Approximate values from a learned model for real and hypothetical materials (not simulated directly):

Tl2InPaTe4 (space group P2/m)
functional: ML-HSE06
estimated energy gap: 0.10 eV

PbTa2O6 (space group R3m)
functional: ML-HSE06
estimated energy gap: 4.48 eV